Approximate values: calculated results with some random noise added.

At the approximate PBE0 level, the pairing energy (N_O⁰ + N_O²⁺ ⇌ (N_O–N_O)²⁺, energy released on pairing) for the complex formed by nitrogen replacing oxygen and nitrogen replacing oxygen (N_O–N_O) in C-type O₃Sc₂ is 4.1 eV.
Entry for Na as an interstitial at the interface of Si0.75Ge0.25 on Si(110) (1.19×10¹⁴ per cm²) (remark: the alloy is an ordered stand-in): approximate DFT (r2SCAN) segregation energy from bulk Si₀.₇₅Ge₀.₂₅ = about -0.02 eV.
Approximate DFT (r2SCAN) predicts the average segregation energy per defect for a Σ3 twist (110) grain boundary in Cu, second form, with S in hole 3 and its tight atom taken out to be about -0.6 eV.
System: the HfO₂/crystalline Hf₃TiN₄ interface (remark: a learned potential made the glass; doubtful); functional: approximate r2SCAN with HSE06 band edges; Schottky barrier Φp: 2.88 eV.
